Surrogate-model predictions

At the ML-predicted r²SCAN+rVV10 level, a film of hexagonal Cr2AlC(0001) on rhombohedral B13C2(0001) shows an interface separation energy of 5.3 J/m^2.

According to ML-predicted r²SCAN+rVV10, a film of hexagonal Zr(0001) on hexagonal Ti3Se4(10-10) has an interface separation energy of 2.3 J/m^2.

According to ML-predicted r²SCAN+rVV10, a film of hexagonal YCu5(10-10) on fcc Pd(111) has an interface separation energy of 4.2 J/m^2.

At the ML-predicted r²SCAN+rVV10 level, a film of cubic Fe(110) on orthorhombic Sb2Se3(101) (remark: this method failed a lab check: work of separation) shows an interface separation energy of 2.3 J/m^2.

According to ML-predicted r²SCAN+rVV10, a film of tetragonal CoPt(100) on cubic LaAlO3(110) (remark: this method failed a lab check: work of separation) has an interface separation energy of 1.9 J/m^2.

According to ML-predicted r²SCAN+rVV10, a film of L12 Ni3Si(110) on tetragonal Nb5Te4(100) has an interface separation energy of 2.2 J/m^2.

At the ML-predicted r²SCAN+rVV10 level, a film of cubic CdTe(100) on monoclinic Ba3P14(010) shows an interface separation energy of 0.6 J/m^2.

According to ML-predicted r²SCAN+rVV10, a film of tetragonal NbP(001) on cubic HfN(100) has an interface separation energy of 5.1 J/m^2.

According to ML-predicted r²SCAN+rVV10, a film of hexagonal NiSb(10-10) on trigonal BaMg2P2(0001) (remark: this method failed a lab check: work of separation) has an interface separation energy of 0.9 J/m^2.

According to ML-predicted r²SCAN+rVV10, Fd-3m LiZn(100) on Pnnm OsSb2(101) (remark: this method failed a lab check: work of separation) has an interface separation energy of 2 J/m^2.

At the ML-predicted r²SCAN+rVV10 level, a film of hexagonal Ti(0001) on tetragonal TaAs(001) shows an interface separation energy of 5 J/m^2.

According to ML-predicted r²SCAN+rVV10, a film of rhombohedral LaCuO3(01-12) on rock-salt LiF(100) (remark: this method failed a lab check: work of separation) has an interface separation energy of 0.9 J/m^2.